CuAlO2 (space group I-42d), Cu vacancy by ML-r2SCAN with HSE06 band edges (remark: further charges may be stable) -> acceptor ionization energy (1-/0) 0.97 eV
gallium orthophosphate (space group No. 152), Mg substituting for Ga (Mg$_{Ga}$) by ML-DD-RSH-CAM (remark: further charges may be stable) -> acceptor ionization energy (1-/0) 3.12 eV
Ga4CO4 (space group Cmc21), O vacancy by ML-r2SCAN with HSE06 band edges (remark: further charges may be stable) -> acceptor ionization energy (1-/0) 3.76 eV
scandium oxychloride (space group No. 59), S substituting for Cl (S$_{Cl}$) by ML-r2SCAN+rVV10 with HSE06 band edges (remark: further charges may be stable) -> acceptor ionization energy (1-/0) 2.76 eV
ScCuSe$_2$ (space group No. 122), Cu vacancy (V$_{Cu}$) by ML-r2SCAN with HSE06 band edges (remark: further charges may be stable) -> acceptor ionization energy (1-/0) 0.12 eV
GeSeS (space group No. 81), Ge-on-Se antisite (Ge$_{Se}$) by ML-r2SCAN with HSE06 band edges (remark: further charges may be stable) -> acceptor ionization energy (1-/0) 1.81 eV
Sc$_2$BaTe$_4$ (space group No. 62), Mg substituting for Sc (Mg$_{Sc}$) by ML-HSE06 (remark: further charges may be stable) -> acceptor ionization energy (1-/0) 0.01 eV
CsK$_2$HoP$_2$O$_8$ (space group No. 164), Mg substituting for Ho (Mg$_{Ho}$) by ML-r2SCAN with HSE06 band edges (remark: further charges may be stable; 4f levels left out) -> acceptor ionization energy (1-/0) 1.76 eV
Mg4CuS5 (space group I-4m2), Cu vacancy by ML-HSE06 (remark: further charges may be stable) -> acceptor ionization energy (1-/0) 0.53 eV
GaCdON (space group No. 29), Si substituting for N (Si$_{N}$) by ML-HSE06 (remark: further charges may be stable) -> acceptor ionization energy (1-/0) 1.70 eV
weberite-type GaMgNa$_2$F$_7$, Ra substituting for Ga (Ra$_{Ga}$) by ML-HSE06 (remark: further charges may be stable) -> acceptor ionization energy (1-/0) 2.06 eV
ordered In$_{0.25}$Sc$_{0.75}$N (space group No. 215), Mg substituting for In (Mg$_{In}$) by ML-r2SCAN with HSE06 band edges (remark: further charges may be stable) -> acceptor ionization energy (1-/0) 0.44 eV
lithium orthothioborate (space group No. 62), Be substituting for B (Be$_{B}$) by ML-r2SCAN with HSE06 band edges (remark: further charges may be stable) -> acceptor ionization energy (1-/0) 1.34 eV
NH$_4$HS$_2$O$_7$ (space group No. 14), H-on-N antisite (H$_{N}$) by ML-HSE06 (remark: further charges may be stable) -> acceptor ionization energy (1-/0) 3.99 eV
ordered CuAlTe$_{1.5}$S$_{0.5}$ (space group No. 5), C substituting for Te (C$_{Te}$) by ML-DD-RSH-CAM (remark: further charges may be stable) -> acceptor ionization energy (1-/0) 0.24 eV
GaCdAgTe$_3$ (space group No. 8), Li substituting for Cd (Li$_{Cd}$) by ML-r2SCAN with HSE06 band edges (remark: further charges may be stable) -> acceptor ionization energy (1-/0) 0.05 eV
LaTa2NbN6 (space group Pnma), W on Nb's site by ML-HSE06 (remark: further charges may be stable) -> acceptor ionization energy (1-/0) 1.87 eV
ordered Cd$_{0.5}$Zn$_{0.5}$Ga$_2$S$_4$ (space group No. 81), Cd-on-Ga antisite (Cd$_{Ga}$) by ML-DD-RSH-CAM (remark: further charges may be stable) -> acceptor ionization energy (1-/0) 0.93 eV
C$_6$H$_4$N$_4$O$_3$Ge (space group No. 14), H vacancy (V$_{H}$) by ML-r2SCAN+rVV10 with HSE06 band edges (remark: further charges may be stable) -> acceptor ionization energy (1-/0) 2.56 eV
ordered Mg$_{0.5}$Cd$_{0.25}$Zn$_{0.25}$S (space group No. 121), Li substituting for Cd (Li$_{Cd}$) by ML-r2SCAN with HSE06 band edges (remark: further charges may be stable) -> acceptor ionization energy (1-/0) 0.86 eV
Bi$_2$OSe$_2$ (space group No. 129), Se-on-Bi antisite (Se$_{Bi}$) by ML-r2SCAN+rVV10 with HSE06 band edges (remark: further charges may be stable) -> acceptor ionization energy (1-/0) 0.69 eV
RbH$_2$S$_3$ (space group No. 5), Ga substituting for H (Ga$_{H}$) by ML-HSE06 (remark: further charges may be stable) -> acceptor ionization energy (1-/0) 2.65 eV
gadolinium stannate (space group No. 227), In substituting for Sn (In$_{Sn}$) by ML-r2SCAN with HSE06 band edges (remark: further charges may be stable) -> acceptor ionization energy (1-/0) 0.94 eV
SnBa$_3$S$_5$ (space group No. 140), As substituting for S (As$_{S}$) by ML-HSE06 (remark: further charges may be stable) -> acceptor ionization energy (1-/0) 1.08 eV